| crystal | space group | method | ε_2^inter(5 eV) |
|---|---|---|---|
| monoclinic Pd4 Sn2 Y3 | C2/m | ML-DFT (r2SCAN) | 8.0 |
| orthorhombic Ba1 In2 Sn2 | Cmcm | ML-DFT (r2SCAN) | 3.8 |
| tetragonal Cu3 Pd12 Sn1 | P4/mmm | ML-DFT (r2SCAN) | 5.5 |
| monoclinic B4 Pt5 Sm2 | C2/m | ML-DFT (r2SCAN) | 8.3 |
| rhombohedral C3 Ga6 Ni2 Pd4 Y6 | R3m | ML-DFT (r2SCAN) | 7.6 |
| tetragonal Ag2 Au1 Mg1 | I-4m2 | ML-DFT (r2SCAN) | 3.8 |
| monoclinic Cu12 Ge2 P2 Pt15 Rh1 | C2/m | ML-DFT (r2SCAN) | 6.8 |
| orthorhombic Ca3 Cu2 Ga9 | Immm | ML-DFT (r2SCAN) | 6.0 |